Surrogate-model predictions

Formula & Theory & Remark & Work of separation (WoS) [J m-2] \\
\hline
Pm-3m YPd3(100) on R-3m Sr3V2O8(0001) & ML-predicted r2SCAN+rVV10 & this method failed a lab check: work of separation & 1.12 \\